formula	space group	functional	result
Ag2CoAlF7	P-1	ML-r2SCAN+U	hole eff. mass 17.4 m0
CuZrO3	R-3	ML-r2SCAN meta-GGA	hole eff. mass 6.6 m0
monoclinic Cu$_{2}$TbO$_{4}$	C2/c	ML-r2SCAN meta-GGA	hole eff. mass 7.2 m0
trigonal Ga$_{6}$Al$_{2}$Mg$_{8}$Se$_{5}$S$_{15}$	P$\bar{3}$m1	ML-r2SCAN+rVV10	hole eff. mass 2.43 m0
orthorhombic Te$_{6}$O$_{11}$Cl$_{2}$	Cmcm	ML-r2SCAN+rVV10	hole eff. mass 2.61 m0
NaGe3SbTe5	Cm	ML-r2SCAN+rVV10	hole eff. mass 0.278 m0
rhombohedral Zn$_{2}$BCr$_{3}$O$_{8}$	R$\bar{3}$m	ML-r2SCAN+U	hole eff. mass 6.2 m0
orthorhombic BiGe$_{2}$F$_{11}$	Ibam	ML-r2SCAN meta-GGA	hole eff. mass 2.88 m0
triclinic Cr$_{2}$MnO$_{8}$	P$\bar{1}$	ML-r2SCAN+U	hole eff. mass 6.5 m0
trigonal FeCr$_{4}$ULiO$_{14}$	P$\bar{3}$m1	ML-r2SCAN+U	hole eff. mass 8.1 m0
monoclinic Ag$_{3}$Cu$_{2}$Co$_{2}$LiCl$_{3}$F$_{9}$	C2/c	ML-r2SCAN meta-GGA	hole eff. mass 6.7 m0
monoclinic InBeSiN$_{3}$	P2$_{1}$	an ML model of a calculation of effective masses (r2SCAN on HSE06's structure, without spin-orbit coupling)	⟨m$_{h}$*⟩ 1.37 m0
monoclinic BaPdCr$_{2}$O$_{8}$	C2/m	ML-r2SCAN meta-GGA	hole eff. mass 2.95 m0
(NH4)4P2O7	C2/c	ML-r2SCAN+rVV10	hole eff. mass 18.4 m0
LaIO5	C2/c	ML-r2SCAN meta-GGA	hole eff. mass 3.3 m0
monoclinic Ti$_{7}$ZrO$_{16}$	C2/m	ML-r2SCAN+U	hole eff. mass 2.54 m0
NaV3Ag2H6F12	P-1	ML-r2SCAN meta-GGA	hole eff. mass 26.5 m0
monoclinic TiSc$_{2}$Na$_{2}$Se$_{6}$	C2/m	ML-r2SCAN+rVV10	hole eff. mass 0.46 m0
orthorhombic PrCs$_{2}$Cl$_{5}$	Pnma	ML-r2SCAN+rVV10	hole eff. mass 7.1 m0
orthorhombic Ag$_{3}$Rb$_{3}$P$_{2}$O$_{8}$	Pmn2$_{1}$	ML-r2SCAN meta-GGA	hole eff. mass 2.60 m0
monoclinic SnTiCrS$_{6}$	P2$_{1}$	ML-r2SCAN+U	hole eff. mass 1.51 m0
rhombohedral SrCd$_{3}$Cl$_{8}$	R$\bar{3}$m	ML-r2SCAN+U+rVV10	hole eff. mass 2.79 m0
monoclinic ZnHfNa$_{2}$CsF$_{9}$	P2$_{1}$/c	ML-r2SCAN meta-GGA	hole eff. mass 12.8 m0
HoOCl	Pmmn	ML-r2SCAN+U+rVV10	hole eff. mass 1.97 m0
tetragonal Au$_{6}$RhAlGd$_{2}$O$_{15}$	I$\bar{4}$2d	ML-r2SCAN meta-GGA	hole eff. mass 6.1 m0
monoclinic Tl$_{4}$O$_{4}$C	P2$_{1}$	ML-r2SCAN meta-GGA	hole eff. mass 2.45 m0
monoclinic MoHfMnO$_{7}$	Cm	ML-r2SCAN+U	hole eff. mass 7.6 m0
tetragonal ThP$_{2}$S$_{6}$	P4$_{2}$/m	ML-r2SCAN+rVV10	hole eff. mass 2.03 m0
monoclinic PaLiCsF$_{7}$	C2	ML-r2SCAN meta-GGA	hole eff. mass 17.1 m0
LaTa5O14	P21/c	ML-r2SCAN meta-GGA	hole eff. mass 5.2 m0
triclinic SiPO$_{3}$N	P1	ML-r2SCAN meta-GGA	hole eff. mass 4.5 m0
orthorhombic SrB$_{2}$O$_{4}$	Pbcn	ML-r2SCAN meta-GGA	hole eff. mass 3.03 m0